compound	symmetry	case	functional	remark	result
orthorhombic Nb2Bi2BaO9	No. 36	bismuth vacancy, in the growth limit that most favours this defect	ML-r2SCAN with HSE06 band edges	further charges may be stable	defect formation energy at mid-gap 2.84 eV
monoclinic Lu6Ge4O17	No. 13	hydrogen interstitial, in the growth limit that most favours this defect	ML-r2SCAN with HSE06 band edges	further charges may be stable	defect formation energy at mid-gap 0.52 eV
orthorhombic SnMgBaS4	No. 43	manganese atom occupying a tin lattice site	an ML model of the study of a defect (r2SCAN+rVV10, against HSE06's band edges)	further charges may be stable	ΔH_f of the defect at E_F = E_VBM + E_g/2 in its most favorable growth limit 1.06 eV
orthorhombic PdCs2Te2	No. 59	hydrogen interstitial	an ML model of the study of a defect (r2SCAN+rVV10, against HSE06's band edges, with one trapped carrier's self-interaction removed)	further charges may be stable	ΔH_f of the defect at E_F = E_VBM + E_g/2 in its most favorable growth limit 1.68 eV
orthorhombic inverse perovskite Sr3SiO	-	fluorine atom occupying an oxygen lattice site, in the growth limit that most favours this defect	ML-r2SCAN+rVV10 with HSE06 band edges	further charges may be stable	defect formation energy at mid-gap 0.39 eV
KLi3Sm4O8	R3c	Sm vacancy, in the growth that favours it most	ML-r2SCAN with HSE06 band edges	further charges may be stable	defect formation energy at mid-gap 0.73 eV
rhombohedral Sr6YRhAl6O18	No. 148	fluorine atom occupying an oxygen lattice site, in the growth limit that most favours this defect	ML-r2SCAN with HSE06 band edges	further charges may be stable	defect formation energy at mid-gap 1.31 eV
cubic ordered InAs0.75P0.25	No. 215	magnesium atom occupying an indium lattice site, in the growth limit that most favours this defect	ML-r2SCAN+rVV10 with HSE06 band edges	further charges may be stable	defect formation energy at mid-gap 0.64 eV
CdP2	I4122	O on P's site, in the growth that favours it most	ML-r2SCAN with HSE06 band edges	further charges may be stable	defect formation energy at mid-gap 1.89 eV
K2WO4	C2/m	Nb on W's site, in the growth that favours it most	ML-r2SCAN with HSE06 band edges	further charges may be stable	defect formation energy at mid-gap 1.02 eV
trigonal ordered CdSe0.2S0.8	No. 156	selenium vacancy, in the growth limit that most favours this defect	ML-r2SCAN+rVV10 with HSE06 band edges	further charges may be stable	defect formation energy at mid-gap 0.92 eV
hexagonal FeRbF3	No. 194	iron interstitial, in the growth limit that most favours this defect	ML-r2SCAN with HSE06 band edges	further charges may be stable	defect formation energy at mid-gap 3.52 eV